Predictions of a model fitted to DFT for known or invented materials.

Within ML-DFT-r2SCAN, Ba8O22V7 (space group P-1, No. 2) is found to have an electronic part of the relative permittivity at the r²SCAN level of 5.3.

Within ML-DFT-r2SCAN, BBiO3 (space group P6_322, No. 182) is found to have an electronic part of the relative permittivity at the r²SCAN level of 4.4.

B3Ca4KN6 (space group Cmm2, No. 35) was studied in ML-DFT-r2SCAN, where its electronic part of the relative permittivity at the r²SCAN level equals 3.9.

Cu2Ge2S3SiSnTe4 (space group P-1, No. 2) was studied in ML-DFT-r2SCAN, where its ε_∞ equals 12.

BeO2Zn (space group P-3m1, No. 164) was studied in ML-DFT-r2SCAN, where its electronic part of the relative permittivity at the r²SCAN level equals 3.6.

BiO4V (space group Pnna, No. 52) was studied in ML-DFT-r2SCAN, where its ε_∞ equals 6.2.

S4SiSr2 (space group Ama2, No. 40) was studied in ML-DFT-r2SCAN, where its electronic part of the relative permittivity at the r²SCAN level equals 4.4.

Within ML-DFT-HSE06, ordered WSe0.5S1.5 (space group Pm, No. 6) is found to have an ε_∞ of 11.

Within ML-DFT-r2SCAN, P2Rb2Si (space group Ibam, No. 72) is found to have an ε_∞ of 5.0.

Within ML-DFT-HSE06, CuF5Zn2 (space group Cmcm, No. 63) is found to have an ε_∞ of 2.4.

Bi3CaK4O8 (space group P-1, No. 2) was studied in ML-DFT-HSE06, where its ε_∞ equals 4.1.

V2WO6 (space group P42/mnm) was studied in ML-PBEsol+U, where its ε_∞ equals 8.

Within ML-r²SCAN and r²SCAN+rVV10, CsK2Po4Ta (space group I-42m, No. 121) is found to have an ε_∞ of 5.6.

Within ML-DFT-r2SCAN, Zn2CdS3 (space group Cmc21) is found to have an electronic part of the relative permittivity at the r²SCAN level of 5.4.

Within ML-HSE06, on the structure from r²SCAN, O6SnTi2 (space group C2/c, No. 15) is found to have an electronic contribution to the relative permittivity at the HSE06 level of 5.0.

Within ML-DFT-r2SCAN, AlGaNi2S5 (space group R3m, No. 160) is found to have an ε_∞ of 8.0.